Machine-learning estimates, not calculations

## monoclinic HfO2, Al_Hf substitution paired with a Si atom occupying an O site
surrogate HSE06 results
neutral complex dissociation energy: 4 eV